Output of a DFT surrogate for known or invented materials (not first-principles results).

We ran ML-r2SCAN meta-GGA on Ti4Pd3As in R-3m and found that its shear modulus is 35.0 GPa.
We ran ML-r2SCAN meta-GGA on crystalline Mo3VC4 on top of amorphous hafnium oxide (remark: a learned potential made the glass) and found that its unrelaxed Wad is 1.27 J/m2.
When YScMg6 in Pbcn is calculated with ML-r2SCAN meta-GGA, the plasma frequency is 3.60 eV.
We ran an ML model of the study of a defect (r2SCAN, against HSE06's band edges) on interstitial Hf in AlSi4C4N in P3m1 (remark: further charges may be stable) and found that its defect formation energy (DFE) with EF at the center of the band gap, under defect-favoring growth conditions is 7.22 eV.